These calculated values have been blurred a little, so none is exact.

Going by approximate hybrid DFT (HSE06), the metastable (0/1-) level's depth below the conduction band minimum for the complex formed by a tellurium vacancy and the hydrogen interstitial in ZnTe (F4̄3m, cubic) (remark: the host may rearrange around v_Te–H_i(-1); v_Te–H_i can rearrange into a lower defect) should be 1.27 eV.
The approximate hybrid DFT (HSE06) data give the metastable (2-/3-) level's depth below the conduction band minimum for the complex formed by a germanium atom occupying a lanthanum lattice site and a germanium atom occupying a lanthanum lattice site in hexagonal La₂O₃ as 0.35 eV.
This section concerns the hydrogen interstitial in ordered Hf₀.₅Zr₀.₅O₂ (Pc, monoclinic, alloy with ordered site occupancy), whose metastable (0/1-) level's depth below the conduction band minimum in approximate hybrid DFT (HSE06) is about 2.45 eV.
Next is the complex formed by a fluorine atom occupying a nitrogen lattice site and a scandium atom occupying a gallium lattice site in α-GaN, where approximate hybrid DFT (HSE06) puts the metastable donor ionization energy (1+/0) at about 0.6 eV.
